compound	space group	functional	result
P5H27C20O6	P-1	ML-r2SCAN+rVV10	hole mass 12.4 m_e
Na4SiTe4	P4_2/nmc	ML-r2SCAN+rVV10	hole mass 1.23 m_e
Na3In3GaBiS3O6	P-1	ML-r2SCAN+rVV10	hole mass 2.54 m_e
C18H17Cl2GeO5	P1	ML-r2SCAN+rVV10	hole mass 10.4 m_e
Ba3AlSbO7	C2/c	ML-DFT-r2SCAN	hole mass 4.3 m_e
CsYMnCl6	P312	ML-r2SCAN+U+rVV10	hole mass 15.8 m_e
Lu2S2BrCl	Pmm2	ML-r2SCAN+rVV10	hole mass 0.78 m_e
ordered Sr6Hf3Zr1.5Ti0.5SiO18	I4mm	ML-r2SCAN+rVV10	hole mass 2.06 m_e
NiMoF6	R-3	ML-r2SCAN+U	hole mass 15.1 m_e
SrCd3Br8	R-3m	ML-r2SCAN+rVV10	hole mass 2.12 m_e
Co3Fe8O14(OH)2	Cm	ML-r2SCAN+U	hole mass 4.8 m_e
Sr5Ge2Po2	Cmce	ML-DFT-r2SCAN	hole mass 0.88 m_e
C4H7P8GaO3	P-1	ML-r2SCAN+rVV10	hole mass 3.8 m_e
K2MgZr2Te6	C2/m	ML-r2SCAN+rVV10	hole mass 0.41 m_e
Ba2CaP2	Cmcm	ML-r2SCAN+rVV10	hole mass 0.82 m_e
Al5O3F9	R-3c	ML-DFT-r2SCAN	hole mass 6.8 m_e
CaLaYPo4	Cm	ML-r2SCAN+rVV10	hole mass 0.41 m_e
Sr17MgIn12P20	Pmmn	ML-r2SCAN+rVV10, averaged at 300 K	mean hole mass 0.78 mₑ
LiCaSBr	R3m	ML-r2SCAN+rVV10	hole mass 1.41 m_e
CaSr2Nb2O8	R-3m	an ML model of a calculation of effective masses (r2SCAN on HSE06's structure, without spin-orbit coupling)	mean hole mass 2.84 mₑ
FrCVS3F6	P-1	ML-r2SCAN+rVV10	hole mass 9.1 m_e
AgLaW2O8	P-1	ML-DFT-r2SCAN	hole mass 3.3 m_e
AgCrO4	C2/m	ML-r2SCAN+rVV10	hole mass 3.23 m_e
RaCaGa2O5	P2_1/c	ML-DFT-r2SCAN	hole mass 8.1 m_e
CdPtSeO6	P-31c	ML-DFT-r2SCAN	hole mass 3.8 m_e
CsNa(BH4)2	R-3m	ML-DFT-r2SCAN	hole mass 3.9 m_e
ordered MgTe0.75S0.25	P-42m	ML-r2SCAN+rVV10	hole mass 1.03 m_e
Rb2Cd2SeO6	C2/m	ML-DFT-r2SCAN	hole mass 4.1 m_e
Tl2CeAcS4	P2/m	ML-r2SCAN+rVV10	hole mass 20.3 m_e
Sr6Pu3PdPt2O18	P1	ML-DFT-r2SCAN	hole mass 4.3 m_e
Mg2Mn4Si3Se12	P21	ML-DFT-r2SCAN	hole mass 4.0 m_e
RbSi2P3	C2/c	ML-HSE06 with spin-orbit coupling where it matters, averaged at 300 K, over all directions	mean hole mass in HSE06 0.96 mₑ